ML-r2SCAN+rVV10 gives RaAs2 [P21/c] a mh* of 0.85 m_e.
an ML model of a dielectric-dependent hybrid+SOC gives the KTa0.75Sb0.25O3/BaTiO3 heterojunction grown on SrZr0.75Sn0.25O3(001) (remark: this method failed a lab check) a valence-band edge of the first layer above that of the second layer of -0.47 eV.
ML-r2SCAN+rVV10 with HSE06 band edges predicts that a NiAs(10-10)/rhombohedral GeTe(11-20) stack (remark: this method failed a lab check) has a Schottky barrier Φn of 0.70 eV.
ML-r2SCAN with HSE06 band edges gives Cr deposited on Si(110), with Ti segregation (remark: this method failed a lab check) a Schottky barrier Φn of 0.40 eV.
ML-DFT (r2SCAN) predicts that Fe-B-Ti-Al amorphous alloy (25 at.% B, 24 at.% Ti and 11 at.% Al, balance Fe) (remark: a learned potential made the glass; the modulus is about 15% above a fully relaxed glass's) has a modulus of elasticity of 167 GPa.
ML-r2SCAN+rVV10 with HSE06 band edges gives a Cu(111)/Cu2CdGeTe4(001) stack (remark: this method failed a lab check) a Schottky barrier Φn of 0.14 eV.
ML-HSE06+SOC predicts that In0.1875Ga0.8125Sb/In0.375Al0.625As0.75P0.25 on InP(001) (remark: this method failed a lab check) has a valence-band edge of the first layer above that of the second layer of 1.27 eV.
ML-r2SCAN with HSE06 band edges predicts that PtIn2 deposited on Si(110), with Te segregation (remark: this method failed a lab check) has a Schottky barrier Φn of 0.47 eV.
ML-hybrid DFT (HSE06) gives amorphous Al36Mg35Si29 oxide (remark: a learned potential made the glass) an estimated band gap Eg including band-tail states of 5.22 eV.
ML-r2SCAN with HSE06's shift gives melt-quenched amorphous Hf0.94Sr0.06Ox (remark: a learned potential made the glass; this method failed a lab check) an estimated Eg (Tauc) of 5.49 eV.
ML-r2SCAN+rVV10 gives orthorhombic PuInHg3S2Cl7 [Imma] a mh* of 3.06 m_e.
ML-r2SCAN+rVV10 with HSE06 band edges gives a BaSiN2(010)/Pb2O3(100) stack a valence-band edge of the film above that of the substrate of 1.17 eV.
ML-r2SCAN with HSE06 band edges predicts that interstitial O in Sr7Zr(BO3)6 [R-3] (remark: further charges may be stable) has a (0/-) defect level above the top of the valence band of 2.35 eV.
ML-DFT (r2SCAN) gives monoclinic KBa2AgB2S6 [P2_1/c] (temperature: 300) an average LTC at 300 K excluding isotope scattering, from r2SCAN Boltzmann transport calculations of 0.41 W/(m·K).
ML-DFT (r2SCAN) gives monoclinic SrCaAl2Si2N6 [C2] a static relative permittivity of 12.3.
ML-DFT (r2SCAN) predicts that KBaNb5O9 [P4mm] has a formation energy from the elements of -2.69 eV atom⁻¹.
ML-DFT (r2SCAN) predicts that monoclinic CsRb2PaO4 (011) [C2/m] has an IP of 2.65 eV.
ML-r2SCAN with HSE06 band edges predicts that magnesium incorporated on the copper sublattice in orthorhombic RbCu2VS4 [Ama2] (remark: further charges may be stable) has a (+/0) defect level above the top of the valence band of 0.99 eV.
ML-r2SCAN+rVV10 gives a Sb(0001) coating on rutile-structured ZnF2(110) (remark: this method failed a lab check) an interface separation energy of 0.32 J m-2.
ML-DFT (r2SCAN) predicts that NbB2 deposited on N-terminated diamond(110) has an interfacial energy of 5.07 J m-2.
ML-DFT (r2SCAN) gives a neutral boron vacancy in cubic ZrB12 (zirconium dodecaboride) [Fm-3m] (B-rich) a formation energy E_f of 2.82 eV.
ML-r2SCAN+rVV10 with HSE06 band edges gives a LuMg(100)/Gd3BiO3(20-1) stack (remark: this method failed a lab check; 4f levels left out) a Schottky barrier Φn of 0.64 eV.
ML-r2SCAN+rVV10 gives amorphous hafnium tantalum silicon oxide (Hf0.91Ta0.05Si0.04O2.025) (remark: a learned potential made the glass) a modulus of elasticity of 146 GPa.
ML-G0W0 with spin-orbit coupling gives tetragonal SnH11C4BrO2 [P4/mbm] an estimated band gap of 5.85 eV.
ML-r2SCAN with HSE06 band edges gives Ge on In's site in InVO4 [Cmcm] (remark: further charges may be stable) a (0/-) defect level above the top of the valence band of 4.28 eV.
ML-r2SCAN+rVV10 predicts that triclinic CsSbSe2 [P-1] (temperature: 300) has an average LTC at 300 K excluding isotope scattering, from r2SCAN Boltzmann transport calculations of 0.49 W/(m·K).
ML-DFT (r2SCAN) gives hexagonal Hf4GaPN2 [P-6m2] a plasma frequency ωp of 3.56 eV.
ML-DFT (r2SCAN) predicts that TaRu deposited on 3C-SiC(001) has an interfacial energy of 1.04 J m-2.
ML-DFT (r2SCAN) gives Sr3Al2P4 [C2/c] a mh* of 0.55 m_e.
ML-GW (G0W0@r2SCAN) gives orthorhombic Mg2SnO4 (magnesium orthostannate) [Pbam] an estimated band gap of 5.58 eV.
an ML model of the study of adsorption in HSE06 (starting from r2SCAN's structures) predicts that cubic Co14Ag3Sn4Rh7 (100) [Fd-3m] has an E_ads of H2O (HSE06) of -0.32 eV.
ML-r2SCAN and r2SCAN+rVV10 predicts that PbSn2F8 [C2/m] has a static relative permittivity of 19.8.